{"formula": "Na6Li5Sb3Se2S9", "sg": "P1", "xc": "ML-DFT-r2SCAN", "remark": "without LO-TO splitting", "top optical phonon [cm⁻¹]": 402}
{"formula": "LuFeSi", "sg": "P4/nmm", "xc": "ML-DFT-r2SCAN", "remark": "without LO-TO splitting", "top optical phonon [cm⁻¹]": 347}
{"formula": "Rb3Li2FeMo4O16", "sg": "I-42d", "xc": "ML-DFT-r2SCAN", "remark": "without LO-TO splitting", "top optical phonon [cm⁻¹]": 974}
{"formula": "Ag2ZnGeSeS3", "sg": "P-1", "xc": "ML-r2SCANh", "remark": "without LO-TO splitting", "top optical phonon [cm⁻¹]": 379}
{"formula": "Li4Ge2C", "sg": "I4/m", "xc": "ML-DFT-r2SCAN", "remark": "without LO-TO splitting", "top optical phonon [cm⁻¹]": 919}
{"formula": "Ba7SrCaGe12O15(CN2)6N8", "sg": "P1", "xc": "ML-PBE0", "remark": "without LO-TO splitting", "top optical phonon [cm⁻¹]": 2316}
{"formula": "Sc2MgSn2", "sg": "P4/mbm", "xc": "ML-DFT-r2SCAN", "remark": "without LO-TO splitting", "top optical phonon [cm⁻¹]": 274}
{"formula": "Y6Fe5B4As5O35", "sg": "Imma", "xc": "ML-r2SCAN+U", "remark": "without LO-TO splitting", "top optical phonon [cm⁻¹]": 1098}
{"formula": "CoAlCrO4", "sg": "P4122", "xc": "ML-r2SCAN+U", "remark": "without LO-TO splitting", "top optical phonon [cm⁻¹]": 743}
{"formula": "ordered CaTe0.2Se0.8", "sg": "P3m1", "xc": "ML-r2SCAN+rVV10", "remark": "without LO-TO splitting", "top optical phonon [cm⁻¹]": 259}
{"formula": "Hf3Mg7Sn7MoN20", "sg": "Pna21", "xc": "ML-DFT-r2SCAN", "remark": "without LO-TO splitting", "top optical phonon [cm⁻¹]": 804}
{"formula": "NaSr2Hf5Ga3C6S3", "sg": "Amm2", "xc": "ML-DFT-r2SCAN", "remark": "without LO-TO splitting", "top optical phonon [cm⁻¹]": 736}
{"formula": "Ba2Sr2GeO6", "sg": "C2/m", "xc": "ML-DFT-r2SCAN", "remark": "without LO-TO splitting", "top optical phonon [cm⁻¹]": 607}
{"formula": "Ba4Sn3O10", "sg": "I4/mmm", "xc": "ML-r2SCAN+rVV10", "remark": "without LO-TO splitting", "top optical phonon [cm⁻¹]": 692}
{"formula": "Zn2NiTa2S8", "sg": "C2/c", "xc": "ML-r2SCAN+U", "remark": "without LO-TO splitting", "top optical phonon [cm⁻¹]": 423}
{"formula": "Sr2Nb4V4SiO24", "sg": "R32", "xc": "ML-r2SCAN+D4", "remark": "without LO-TO splitting", "top optical phonon [cm⁻¹]": 1049}
{"formula": "K4HgAs2", "sg": "R-3m", "xc": "ML-r2SCAN+rVV10", "remark": "without LO-TO splitting", "top optical phonon [cm⁻¹]": 239}
{"formula": "Ra3Y4O9", "sg": "R32", "xc": "ML-DFT-r2SCAN", "remark": "without LO-TO splitting", "top optical phonon [cm⁻¹]": 654}
{"formula": "Sr9As4Se15", "sg": "R3m", "xc": "ML-r2SCAN+rVV10", "remark": "without LO-TO splitting", "top optical phonon [cm⁻¹]": 248}
{"formula": "Sc3ErO6", "sg": "P4/mbm", "xc": "ML-DFT-r2SCAN", "remark": "without LO-TO splitting", "top optical phonon [cm⁻¹]": 718}
{"formula": "Rb6SrGe3Br14", "sg": "P21", "xc": "ML-r2SCAN+rVV10", "remark": "without LO-TO splitting", "top optical phonon [cm⁻¹]": 200}
{"formula": "K2Rh2NpS6", "sg": "C2/m", "xc": "ML-r2SCAN+U", "remark": "without LO-TO splitting", "top optical phonon [cm⁻¹]": 330}
{"formula": "alpha-Nb3Br8", "xc": "ML-r2SCAN+rVV10", "remark": "without LO-TO splitting", "top optical phonon [cm⁻¹]": 308}
{"formula": "CaMnCu6Pd6Se4", "sg": "P21", "xc": "ML-DFT-r2SCAN", "remark": "without LO-TO splitting", "top optical phonon [cm⁻¹]": 258}
{"formula": "Hf3MgPd2F18", "sg": "P63cm", "xc": "ML-DFT-r2SCAN", "remark": "without LO-TO splitting", "top optical phonon [cm⁻¹]": 675}
{"formula": "Na3YSc2Te6", "sg": "C2/m", "xc": "ML-r2SCAN+rVV10", "remark": "without LO-TO splitting", "top optical phonon [cm⁻¹]": 231}
{"formula": "Ca2MgUO6", "sg": "I4/m", "xc": "ML-DFT-r2SCAN", "remark": "without LO-TO splitting", "top optical phonon [cm⁻¹]": 748}
{"formula": "KEuP4O12", "sg": "P21", "xc": "ML-DFT-r2SCAN", "remark": "without LO-TO splitting", "top optical phonon [cm⁻¹]": 1318}
{"formula": "GeWO4", "sg": "P21/c", "xc": "ML-DFT-r2SCAN", "remark": "without LO-TO splitting", "top optical phonon [cm⁻¹]": 862}
{"formula": "MgFeRu(As2O7)2", "sg": "P1", "xc": "ML-r2SCAN+U", "remark": "without LO-TO splitting", "top optical phonon [cm⁻¹]": 939}
{"formula": "Sm3AuSnS7", "sg": "P63", "xc": "ML-DFT-r2SCAN", "remark": "without LO-TO splitting", "top optical phonon [cm⁻¹]": 388}
{"formula": "CoAg3", "sg": "P42/mnm", "xc": "ML-DFT-r2SCAN", "remark": "without LO-TO splitting", "top optical phonon [cm⁻¹]": 222}